Within ML-DFT-r2SCAN, tetragonal Al$_2$WN$_4$ (No. 122) is found to have an electron effective mass of 0.68 mₑ. Within ML-DFT-r2SCAN, monoclinic BaY$_2$Hf$_2$Ti$_2$Bi$_2$O$_{15}$ (No. 14) is found to have an electron effective mass of 1.72 mₑ. orthorhombic Be$_2$In$_5$P$_5$Se$_2$ (No. 44) was studied in ML-r2SCAN, without spin-orbit coupling, over all directions, where its electron effective mass equals 0.162 mₑ. BaZnSe2 (Pnma) was studied in ML-r2SCAN+rVV10, where its electron effective mass equals 0.39 mₑ. triclinic B$_{16}$H$_{13}$NO (No. 2) was studied in ML-r2SCAN+rVV10, where its electron effective mass equals 7.1 mₑ. monoclinic AgTiF$_5$ (No. 15) was studied in ML-DFT-r2SCAN, where its electron effective mass equals 5.1 mₑ. Within ML-DFT-r2SCAN, monoclinic Li$_3$Cr$_2$NpS$_6$ (No. 12) is found to have an electron effective mass of 1.45 mₑ. cubic strontium nickel tungstate (Sr$_2$NiWO$_6$) (No. 225) was studied in ML-r2SCAN+U, where its electron effective mass equals 2.57 mₑ. Within ML-DFT-r2SCAN, FeAl(BO3)I2 (P63/m) is found to have an electron effective mass of 15.0 mₑ. Within ML-DFT-r2SCAN, tetragonal GdZr$_6$TaO$_{16}$ (No. 119) is found to have an electron effective mass of 1.82 mₑ. Within ML-r2SCAN+rVV10, cubic Na$_2$NpCl$_6$ (No. 225) is found to have an electron effective mass of 10.8 mₑ. Within ML-DFT-r2SCAN, tetragonal AlZrTaO$_6$ (No. 102) is found to have an electron effective mass of 1.54 mₑ. Within ML-r2SCAN+U, orthorhombic K$_5$V$_3$F$_{14}$ (No. 66) is found to have an electron effective mass of 48 mₑ. SrAl2Si2O8 (P21/c) was studied in ML-DFT-r2SCAN, where its electron effective mass equals 0.48 mₑ. Within ML-r2SCAN+rVV10, Tl3Sb2GaS6 (C2/m) is found to have an electron effective mass of 0.263 mₑ. KAl3V4Ag2S16 (P-1) was studied in ML-r2SCAN+rVV10, where its electron effective mass equals 8.2 mₑ. Within ML-r2SCAN+rVV10, monoclinic LiCsMgTe$_2$ (No. 12) is found to have an electron effective mass of 0.32 mₑ. Within ML-DFT-r2SCAN, orthorhombic KLaTh(CO$_2$)$_4$ (No. 18) is found to have an electron effective mass of 12.0 mₑ. Within ML-r2SCAN+rVV10, trigonal Fr$_4$Cd$_3$Ag$_4$HgCl$_{16}$ (No. 147) is found to have an electron effective mass of 0.45 mₑ. cubic KBa$_4$B$_3$N$_6$ (No. 229) was studied in ML-DFT-r2SCAN, where its electron effective mass equals 0.54 mₑ. Within ML-r2SCAN+U+rVV10, Rb2WBr2F4 (I4/mmm) is found to have an electron effective mass of 22.3 mₑ. Within ML-r2SCAN+U, monoclinic TcGeO$_4$ (No. 8) is found to have an electron effective mass of 2.08 mₑ. Within ML-r2SCAN+rVV10, monoclinic C$_5$H$_8$AlNb$_3$N$_2$ (No. 12) is found to have an electron effective mass of 2.08 mₑ. Cd3AlTi2Si3O14F (P-1) was studied in ML-DFT-r2SCAN, where its electron effective mass equals 3.5 mₑ. Mg2Al2O5 (Ima2) was studied in ML-DFT-r2SCAN, where its electron effective mass equals 0.42 mₑ. Within ML-r2SCAN+rVV10, monoclinic BaLaInSe$_4$ (No. 11) is found to have an electron effective mass of 0.58 mₑ. triclinic K$_4$YNp$_2$Sb$_3$Te$_{12}$ (No. 2) was studied in ML-r2SCAN+rVV10, where its electron effective mass equals 1.72 mₑ. Sr2RuO5 (P212121) was studied in ML-DFT-r2SCAN, where its electron effective mass equals 15.8 mₑ. rhombohedral Ca$_3$BiRhO$_6$ (No. 167) was studied in ML-DFT-r2SCAN, where its electron effective mass equals 2.24 mₑ. Within ML-DFT-r2SCAN, triclinic CuSn(BO$_3$)$_2$ (No. 2) is found to have an electron effective mass of 18.1 mₑ. orthorhombic Cs$_2$Mo$_3$Au$_6$C$_3$O$_{19}$ (No. 63) was studied in ML-r2SCAN+rVV10, where its electron effective mass equals 2.51 mₑ. Within ML-r2SCAN+rVV10, orthorhombic BaY$_4$Te$_7$ (No. 31) is found to have an electron effective mass of 0.51 mₑ.